Task: estimate the ML-DFT (r2SCAN) result for NiO$_{6}$Sb$_{2}$ in No. 162.
Answer: stiffness matrix element C$_{13}$ 83 GPa